Neural-network predictions for real and hypothetical materials (not first-principles results)

Compound & Method & Interface energy [J m-2] \\
\hline
Co/BP (110) & ML-r²SCAN & 2.35 \\
Co2Si/Si (111), with segregated C & ML-r²SCAN & 0.69 \\
YTe/Ge (111) & ML-r²SCAN & 0.01 \\
Er3Si5 on 4H-SiC(0001) & ML-r²SCAN & 1.34 \\
IrTe2 on Ge(111) & ML-r²SCAN & 0.36 \\
WSi2/GaSb (110) & ML-r²SCAN & 1.83 \\
Ni2In3/Si (001), with segregated In & ML-r²SCAN & 0.76 \\
VNi3/InP (001) & ML-r²SCAN & 0.34 \\
ErH2/H-terminated diamond (110) & ML-r²SCAN & 0.34 \\
Li on c-BN(110) & ML-r²SCAN & 2.46 \\
YPd3/CdSe (0001) & ML-r²SCAN & 0.04 \\
TaAl3/SiGe (110) & ML-r²SCAN & 1.25 \\